# Approximate values from a learned model for real and hypothetical materials

1. GaAlN2 (I-42d), Si on Ga's site: ML-HSE06 (remark: further charges may be stable) transition level above valence band (+1/0) 4.2 eV
2. boron magnesium oxynitride glass (Mg/(B+Mg) = 0.4, N/(N+O) = 0.22): ML-r2SCAN (remark: a learned potential made the glass) static dielectric constant 6.9
3. TiTa3S6(0001) surface (P6322, No. 182): ML-r2SCAN work function 3.2 eV
4. amorphous Al51Si49 oxynitride with 19% N: ML-r2SCAN (remark: a learned potential made the glass) formation energy -2.6 eV/atom